Surrogate-model predictions

compound & symmetry & case & method & result \\
\hline
4H-SiC & - & pair made of silicon-site ruthenium and silicon-site oxygen (Ru(Si)–O(Si)) & ML-predicted HSE & binding energy (positive if they attract) (O_Si(0) + Ru_Si(-1) → O_Si–Ru_Si(-1)) 0.81 eV \\
HfZrO₄ & #7 & pair made of an oxygen self-interstitial and zirconium-site iron (Oᵢ–Fe(Zr)), an ordered alloy & ML-HSE & binding energy (positive if they attract) (Fe_Zr(0) + O_i(+2) → Fe_Zr–O_i(+2)) 0.58 eV \\
monoclinic HfO2 & P21/c & As on Hf's site next to interstitial vanadium (V, which isn't a vacancy) & ML-estimated HSE & binding energy (positive if they attract) (As_Hf(-1) + vanadium_i(0) → As_Hf–vanadium_i(-1)) 1.5 eV \\